Crystal; Symmetry; System; Functional; Migration barrier [eV]
europium manganese phosphide (EuMn2P2); I4/mmm; manganese hopping between interstitial positions, path: the easiest; ML-r²SCAN on a learned potential's paths; 0.79
AlCrO3; R3c; Al migration by the vacancy mechanism, charge: 2, path: the easiest; ML-HSE06 on a learned potential's paths; 2.53
KZnAs3O9; P-6c2; K migration by the interstitial mechanism, charge: 1, path: the easiest; ML-r²SCAN on a learned potential's paths; 0.87
Ag2CdSiSe2O2; C2; silver vacancy hopping, ion charge: 1, path: the easiest; ML-HSE06 on a learned potential's paths; 0.15
platinum zinc silicide (Pt20Zn3Si6); Fm-3m; platinum vacancy hopping, path: the easiest; ML-r²SCAN on a learned potential's paths; 1.21
pyrochlore Sc2Mn2O7; -; oxygen hopping between interstitial positions, path: the easiest; ML-r²SCAN+U on a learned potential's paths; 1.03
calcium ruthenium oxide (Ca3Ru2O7); Ccce; oxygen hopping between interstitial positions, path: the easiest; ML-r²SCAN on a learned potential's paths; 1.17
Li16Ta15PO48; I-4m2; P migration by the vacancy mechanism, charge: 2, path: the easiest; ML-r²SCAN on a learned potential's paths; 3.34
titanium oxide (Ti3O); P312; oxygen vacancy hopping, path: the easiest; ML-r²SCAN on a learned potential's paths; 2.36
ZnO; Fm-3m; Zn migration by the vacancy mechanism, charge: 2, path: the easiest; ML-r²SCAN on a learned potential's paths; 0.87
strontium niobium oxide (Sr2Nb2O7); Cmc2_1; strontium vacancy hopping, ion charge: 2, path: the easiest; ML-r²SCAN on a learned potential's paths; 2.42
mercury zinc telluride (HgZnTe2); Pmc2_1; tellurium hopping between interstitial positions, path: the easiest; ML-HSE06 on a learned potential's paths; 0.18
calcium rhodium boride (Ca2Rh5B4); Fmmm; boron hopping between interstitial positions, path: the easiest; ML-r²SCAN on a learned potential's paths; 1.18
copper magnesium oxide (Cu6MgO8); Fm-3m; oxygen hopping between interstitial positions, path: the easiest; ML-r²SCAN on a learned potential's paths; 1.04
Na2GeSe3; Cmc2_1; germanium hopping between interstitial positions, ion charge: 3, path: the easiest; ML-HSE06 on a learned potential's paths; 0.43
Rb2GeTe3O12; R-3m; tellurium vacancy hopping, ion charge: 2, path: the easiest; ML-HSE06 on a learned potential's paths; 2.33
ZrGeO4; I-4m2; Zr migration by the interstitial mechanism, charge: 4, path: the easiest; ML-r²SCAN on a learned potential's paths; 2.38
sodium lithium plutonium oxide (Na3LiPu2O6); C2/m; plutonium vacancy hopping, ion charge: 3, path: the easiest; ML-HSE06 on a learned potential's paths; 2.40
Ta7Nb8C16Bi; P-1; bismuth vacancy hopping, path: the easiest; ML-r²SCAN on a learned potential's paths; 2.33
beryllium cadmium zinc phosphide (BeCdZn2P4); Pc; cadmium hopping between interstitial positions, ion charge: 2, path: the easiest; ML-HSE06 on a learned potential's paths; 0.35
intermetallic Ni2CuGa; P4/mmm; gallium vacancy hopping, path: the easiest; ML-r²SCAN on a learned potential's paths; 1.43
ErOI; P4/ncc; iodine vacancy hopping, ion charge: 2, path: the easiest; ML-r²SCAN on a learned potential's paths; 0.85
titanium aluminum nitride (Ti3Al8N12); P6_3/mmc; aluminum hopping between interstitial positions, ion charge: 1, path: the easiest; ML-HSE06 on a learned potential's paths; 1.86
lithium zirconium germanide (LiZr2Ge2); P4/mbm; zirconium vacancy hopping, path: the easiest; ML-r²SCAN on a learned potential's paths; 2.63
strontium copper tungsten oxide (SrCuW2O8); P-1; oxygen vacancy hopping, ion charge: -2, path: the easiest; ML-r²SCAN on a learned potential's paths; 0.74
magnesium titanium oxide (MgTi2O5); C2/m; magnesium vacancy hopping, ion charge: 2, path: the easiest; ML-r²SCAN on a learned potential's paths; 1.24
Y8P4Se3S; R-3m; sulfur hopping between interstitial positions, path: the easiest; ML-r²SCAN on a learned potential's paths; 1.17
lead titanium oxide (Pb3TiO5); P2_1; titanium hopping between interstitial positions, ion charge: 3, path: the easiest; ML-HSE06 on a learned potential's paths; 1.20
CuSiO3; R-3; Cu migration by the vacancy mechanism, charge: 2, path: the easiest; ML-r²SCAN on a learned potential's paths; 1.78
Ba2CaSiO5; Ibam; barium vacancy hopping, ion charge: 2, path: the easiest; ML-HSE06 on a learned potential's paths; 1.47
radium titanium oxide (RaTiO3); Pnma; oxygen hopping between interstitial positions, ion charge: -2, path: the easiest; ML-r²SCAN+U on a learned potential's paths; 0.52
La5TaNbO12; Cccm; La migration by the interstitial mechanism, charge: 3, path: the easiest; ML-HSE06 on a learned potential's paths; 1.70